Estimated by a model fitted to DFT

ML-estimated HSE06 run on monoclinic HfO2, Na_Hf-H_i pair (remark: shallow levels aren't counted) finished: -2/-4 level relative to the VBM = 4.88 eV